# ML estimates for possibly hypothetical materials (not calculations)

| compound | symmetry | method | result |
|---|---|---|---|
| Zr2Mg | I4/mmm | ML-DFT-r2SCAN | direction-averaged coefficient of linear thermal expansion (CLTE) at 300 K 9.3 ppm/°C |
| orthorhombic ZrCa2O4 | Pbca | ML-r²SCAN, quasi-harmonic to first order | direction-averaged linear expansion coefficient α_L(300 K) computed with the r2SCAN functional 8.1 ppm/°C |
| MgZn3S4 | P-43m | ML-DFT-r2SCAN | direction-averaged coefficient of linear thermal expansion (CLTE) at 300 K 6.7 ppm/°C |
| cubic Ga2Nb3N | P4132 | ML-DFT-r2SCAN | direction-averaged coefficient of linear thermal expansion (CLTE) at 300 K 7.6 ppm/°C |
| cubic Cu3Dy3Sb4 | I-43d | ML-r²SCAN, quasi-harmonic to first order | direction-averaged linear expansion coefficient α_L(300 K) computed with the r2SCAN functional 13.8 ppm/°C |
| orthorhombic NiPdP | Pnma | ML-r²SCAN, quasi-harmonic to first order | direction-averaged linear expansion coefficient α_L(300 K) computed with the r2SCAN functional 13.5 ppm/°C |
| triclinic C18H14O4 | P-1 | ML-r²SCAN+rVV10, quasi-harmonic to first order | direction-averaged linear expansion coefficient α_L(300 K) computed with the r2SCAN functional 19.4 ppm/°C |
| trigonal TiPt2O6 | P-31m | ML-r²SCAN, quasi-harmonic to first order | direction-averaged linear expansion coefficient α_L(300 K) computed with the r2SCAN functional 5.3 ppm/°C |
| orthorhombic GaAuBa2Te5 | Cmc21 | ML-DFT-r2SCAN | direction-averaged coefficient of linear thermal expansion (CLTE) at 300 K 16.6 ppm/°C |
| CoRu3 | P-6m2 | ML-DFT-r2SCAN | direction-averaged coefficient of linear thermal expansion (CLTE) at 300 K 8.5 ppm/°C |
| cubic Al7LaSb8 | F-43m | ML-r²SCAN+rVV10 | direction-averaged coefficient of linear thermal expansion (CLTE) at 300 K 4.5 ppm/°C |
| SrZnRu2O6 | R3 | ML-r²SCAN, quasi-harmonic to first order | direction-averaged linear expansion coefficient α_L(300 K) computed with the r2SCAN functional 7.3 ppm/°C |
| triclinic VTaO4F2 | P1 | ML-r²SCAN, quasi-harmonic to first order | direction-averaged linear expansion coefficient α_L(300 K) computed with the r2SCAN functional 16.0 ppm/°C |
| cubic GaAuMgSc | F-43m | ML-DFT-r2SCAN | direction-averaged coefficient of linear thermal expansion (CLTE) at 300 K 17.7 ppm/°C |
| orthorhombic AuCa2Sr | Pnma | ML-r²SCAN, quasi-harmonic to first order | direction-averaged linear expansion coefficient α_L(300 K) computed with the r2SCAN functional 17.6 ppm/°C |
| triclinic SnCrZn2LaO8 | P-1 | ML-DFT-r2SCAN | direction-averaged coefficient of linear thermal expansion (CLTE) at 300 K 6.9 ppm/°C |
| orthorhombic Au2Sb3 | Pbam | ML-DFT-r2SCAN | direction-averaged coefficient of linear thermal expansion (CLTE) at 300 K 14.0 ppm/°C |
| cubic TaGaSrBaO6 | F-43m | ML-r²SCAN, quasi-harmonic to first order | direction-averaged linear expansion coefficient α_L(300 K) computed with the r2SCAN functional 9.0 ppm/°C |
| triclinic Al8In3SbP12 | P1 | ML-DFT-r2SCAN | direction-averaged coefficient of linear thermal expansion (CLTE) at 300 K 4.5 ppm/°C |
| monoclinic MgCaSe2 | Pm | ML-r²SCAN+rVV10, quasi-harmonic to first order | direction-averaged linear expansion coefficient α_L(300 K) computed with the r2SCAN functional 13.7 ppm/°C |
| rhombohedral yttrium orthoscandate | R-3 | ML-r²SCAN, quasi-harmonic to first order | direction-averaged linear expansion coefficient α_L(300 K) computed with the r2SCAN functional 6.6 ppm/°C |
| ScMg2Ge2 | P-3m1 | ML-r²SCAN, quasi-harmonic to first order | direction-averaged linear expansion coefficient α_L(300 K) computed with the r2SCAN functional 14.9 ppm/°C |
| rhombohedral Au7Pd14In21MgCa14 | R3m | ML-r²SCAN, quasi-harmonic to first order | direction-averaged linear expansion coefficient α_L(300 K) computed with the r2SCAN functional 16.0 ppm/°C |
| Ba7HgTe7 | P4/nmm | ML-DFT-r2SCAN | direction-averaged coefficient of linear thermal expansion (CLTE) at 300 K 15.3 ppm/°C |